A fitted model's guesses:

Crystal & Space group & Case & Method & Directionally averaged lattice thermal conductivity κ$_{l}$ at 300 K for a monoisotopic composition (Peierls–Boltzmann equation, r2SCAN) [W m⁻¹ K⁻¹] \\
\hline
RhNa$_{2}$H$_{5}$ & #66 & temperature: 300 & ML-DFT (r2SCAN) & 2.82 \\
C$_{17}$H$_{21}$NO & #2 & - & ML-DFT (r2SCAN) & 1.59 \\
BiMg$_{2}$CaP & #156 & - & ML-r2SCAN+rVV10 & 3.8 \\
BiAcK$_{2}$S$_{4}$ & #10 & - & ML-DFT (r2SCAN) & 1.62 \\
Cu$_{2}$SiTe$_{2}$Se & #36 & - & ML-DFT (r2SCAN) & 5.0 \\
BiYO$_{3}$ & #161 & - & ML-DFT (r2SCAN) & 3.4 \\
MoBeN$_{2}$ & #194 & - & ML-DFT (r2SCAN) & 38 \\
Au$_{2}$K$_{4}$SbP & #8 & temperature: 300 & ML-r2SCAN+rVV10 & 0.69 \\